Crystal, Space group, Case, Functional, Remark, Result
"junction between SrSn0.75Zr0.25O3 and SrZrO3, pseudomorphic on KTaO3(001)", -, -, an ML model of a dielectric-dependent hybrid + spin-orbit coupling, this method failed a lab check, conduction-band offset (second layer minus the first layer) 0.5 eV
Pd(001)/BeO(11−20) interface, -, -, ML-r2SCAN+rVV10 with HSE06 band edges, -, Ec − EF at the interface 5.6 eV
ordered Mg1.5Cd0.5RhCuSb2, "Pm, No. 6", (001) facet, an ML model of the study of adsorption in HSE06+D4 (starting from r2SCAN's structures), -, HSE06+D4 adsorption energy of fluorine -1.3 eV
Zr in Ta at 900 K, -, -, ML-r²SCAN, -, free energy of grain boundary segregation -0.5 eV
"non-crystalline Ta-Mg-O-N (cation ratio Ta:Mg = 73:27, N/(N+O) = 0.5)", -, -, ML-r2SCAN+rVV10, a learned potential made the glass, E_form -2.1 eV atom⁻¹
ReBPS4, Pca21, -, ML-r2SCAN+rVV10, -, formation energy -0.5 eV atom⁻¹
Zr3Ga3Ni15Se11, I4/mmm, -, ML-r2SCAN+rVV10, -, bulk modulus B0 66 GPa
Fm-3m BaO(100) on I41/a CaMoO4(001), -, -, ML-r2SCAN+rVV10 with HSE06 band edges, -, valence-band offset (film minus the substrate) 2.9 eV